Estimated by a model fitted to DFT

Q: What does surrogate r²SCAN+rVV10 give for a cubic ZrN(100)/cubic RbH(100) junction (remark: this method failed a lab check: work of separation)?
A: The work of separation W_sep is 0.74 J m⁻².

Task: estimate the surrogate r²SCAN+rVV10 result for a monoclinic TaSe3(001)/cubic Mg3P2(110) junction (remark: this method failed a lab check: work of separation).
Answer: work of separation W_sep 0.67 J m⁻²

Q: What does surrogate r²SCAN+rVV10 give for an Ir(111) coating on C49-type TiSi2(010) (remark: this method has passed no lab check, and failed one on pairs that react)?
A: The work of separation W_sep is 4.64 J m⁻².

Q: What does surrogate r²SCAN+rVV10 give for an orthorhombic TaNi3(001)/cubic Laves phase LuIr2(100) junction?
A: The work of separation W_sep is 4.09 J m⁻².

Q: What does surrogate r²SCAN+rVV10 give for P4/mbm Ta3B2(100) on Pm-3m FeCo(110)?
A: The work of separation W_sep is 4.97 J m⁻².

Q: What does surrogate r²SCAN+rVV10 give for a NaCl-type NdTe(100)/monoclinic Nb2Se(100) junction?
A: The work of separation W_sep is 1.24 J m⁻².

Task: estimate the surrogate r²SCAN+rVV10 result for a CrSi2-type NbGe2(10-10)/fcc Cu(110) junction.
Answer: work of separation W_sep 2.85 J m⁻²

Q: What does surrogate r²SCAN+rVV10 give for a hexagonal TiB2(0001)/trigonal Ti6O(0001) junction?
A: The work of separation W_sep is 8.87 J m⁻².

Q: What does surrogate r²SCAN+rVV10 give for an α-W(111)/C49 ZrSi2(010) junction?
A: The work of separation W_sep is 4.99 J m⁻².

Q: What does surrogate r²SCAN+rVV10 give for a cubic Ir(111)/D019 Ti3Al(0001) junction?
A: The work of separation W_sep is 6.1 J m⁻².

Q: What does surrogate r²SCAN+rVV10 give for a cubic Fe4N(110)/cubic SrPd2(100) junction?
A: The work of separation W_sep is 2.59 J m⁻².

Task: estimate the surrogate r²SCAN+rVV10 result for a cubic LaMg(110)/cubic Si(100) junction (remark: this method failed a lab check: work of separation).
Answer: work of separation W_sep 3 J m⁻²

Task: estimate the surrogate r²SCAN+rVV10 result for an Ir(001) coating on C49-type TiSi2(111) (remark: this method has passed no lab check, and failed one on pairs that react).
Answer: work of separation W_sep 4.74 J m⁻²

Task: estimate the surrogate r²SCAN+rVV10 result for P42/n Zr3Ge(100) on C2/c Cu6Sn5(001).
Answer: work of separation W_sep 3.04 J m⁻²

Task: estimate the surrogate r²SCAN+rVV10 result for a Cu(001) coating on C-terminated Ti3AlC(001) (remark: this method has passed no lab check, and failed one on pairs that react).
Answer: work of separation W_sep 2.87 J m⁻²

Q: What does surrogate r²SCAN+rVV10 give for a rhombohedral RbLuO2(0001)/orthorhombic SrZnO2(100) junction?
A: The work of separation W_sep is 0.47 J m⁻².